Estimates, from a fitted model

compound | ML-estimated bulk modulus [gigapascals]
Ba3CaFe2O9 = 90
Ni2W3C = 340
molybdenum monocarbide (MoC) = 350
Zn3Al2Ge6O18 (P6/mcc) = 140
potassium iridium oxide K<sub>2</sub>IrO<sub>3</sub> = 58
TiSeO (P4/nmm, no. 129) = 48
ErRhAs3 = 120
RbNa<sub>2</sub>Y<sub>3</sub>MoO<sub>8</sub> = 90
Ir0.2Ru0.8 (P63/mmc) = 320
silver copper sulfide Ag<sub>1.4</sub>Cu<sub>5.6</sub>S<sub>4</sub> = 74
FeIO = 35
NaAsWO6 (P21/c) = 66
strontium praseodymium iron oxide SrPr<sub>2</sub>Fe<sub>2</sub>O<sub>7</sub> = 150
zinc molybdenum nitride Zn<sub>2</sub>Mo<sub>3</sub>N = 230
lithium osmium oxide Li<sub>2</sub>OsO<sub>4</sub> = 69
silver gold oxide AgAuO<sub>4</sub> = 63
Fe(ClO<sub>3</sub>)<sub>2</sub> = 20
Er2As2PdO10 = 110
intermetallic Gd<sub>3</sub>GaCu<sub>3</sub> = 65
Nb3NdO6 = 170
TlBO<sub>3</sub> = 130
La<sub>3</sub>Al<sub>5</sub>O<sub>12</sub> garnet = 170
ruthenium hafnium sulfide Ru<sub>0.9</sub>Hf<sub>0.1</sub>S<sub>1.92</sub> (Pa-3, no. 205) = 180
Ca<sub>0.8</sub>Cu<sub>2.2</sub>N<sub>0.98</sub>O<sub>0.05</sub> = 100